# Values estimated by a neural network for possibly hypothetical materials (not calculations)

With ML-r²SCAN+rVV10, we obtain for amorphous Se61Zr14Ti14Ta11 oxide (remark: a learned potential made the glass) a Young's modulus of 56 GPa.